At the ML-r²SCAN level, tetragonal TaCo₃Ga₂ [P4/mmm] shows a predicted band gap of 0.0 eV.

According to ML-r²SCAN, amorphous Sn70Se17W7Ga6 oxide (remark: a learned potential made the glass) has a static k value of 14.

According to ML-r²SCAN, amorphous Cu₀.₃₉Au₀.₃₈B₀.₂₃ alloy (remark: a learned potential made the glass; the modulus is about 15% above a fully relaxed glass's) has an elastic modulus of 77 GPa.

At the ML-r²SCAN+rVV10 level, TaB(111) covered by Cr(110) (remark: this method failed a lab check) shows an ideal work of separation of 4.6 J m⁻².

At the ML-r²SCAN with HSE06's shift level, a-Ge₀.₅₆Te₀.₂₄Se₀.₂ (remark: a learned potential made the glass; this method failed a lab check) shows a predicted Tauc-plot optical bandgap of 0.4 eV.

According to ML-r²SCAN, orthorhombic SrCaPt₂O₆(1 0 1) [Cmcm] has a VBM depth below vacuum of 4.5 eV.

At the ML-r²SCAN+rVV10 level, amorphous hafnium lanthanum oxynitride (Hf₀.₈₁La₀.₁₉O₀.₈₇₄N₀.₆₈₇) (remark: a learned potential made the glass) shows a mass density ρm of 9.1 g cm⁻³.

According to ML-HSE06 + SOC, In₀.₂₅Ga₀.₇₅As₀.₇₅Sb₀.₂₅/InP on GaAs₀.₁₂₅Sb₀.₈₇₅(001) (remark: this method failed a lab check) has a conduction band offset Ec(InP) − Ec(In₀.₂₅Ga₀.₇₅As₀.₇₅Sb₀.₂₅) of 0.3 eV.

At the ML-r²SCAN+U, with HSE06's ε∞ level, monoclinic Ca₂Mn(OH)₆ [P2₁/c] shows a total (electronic + ionic) dielectric constant of 12.

At the ML-r²SCAN level, monoclinic RaSr₇Nb₂₁Sn₃S₄₈ [Pm] shows a compression modulus of 49 GPa.

According to ML-r²SCAN with HSE06's shift, a-Ti₀.₇₈Al₀.₂₂Ox (remark: a learned potential made the glass; this method failed a lab check) has a predicted Tauc-plot optical bandgap of 4.1 eV.

At the ML-r²SCAN+rVV10 level, a-Ta₀.₄₇Ba₀.₂₇Al₀.₂₆O₁.₈₄ (remark: a learned potential made the glass) shows an elastic modulus of 72 GPa.